# Properties predicted by machine learning (not first-principles results)

crystal; space group; theory; remark; result
CsAl(NH2)4; No. 85; ML-r²SCAN+rVV10 and r²SCAN; -; wavenumber of the highest-lying longitudinal polar phonon 3714 cm-1
Ca6RhIrPt2; R3; ML-DFT (r2SCAN); -; ħω_p (max) 2.78 eV
ordered Mg0.5Zn0.5HfAl4; No. 119; ML-DFT (r2SCAN); -; cohesion energy 3.97 eV/atom
Sn (110) (I4_1/amd)/AlP (110) (F-43m) Schottky contact; -; ML-r²SCAN+rVV10 with HSE06 band edges; this method failed a lab check; hole barrier height 1.43 eV
AgGaSiSe4; I-4; ML-DFT (r2SCAN); -; r2SCAN band gap without spin-orbit coupling 2.23 eV
CaPd2SnSb; No. 129; ML-DFT (r2SCAN); -; cohesion energy 3.98 eV/atom
Co3In; P63/mmc; ML-DFT (r2SCAN); -; imaginary part of the interband dielectric function at 0.75 eV 44.7
Hf2Pd4AuGa3; No. 6; ML-DFT (r2SCAN); -; elastic tensor component C12 133 GPa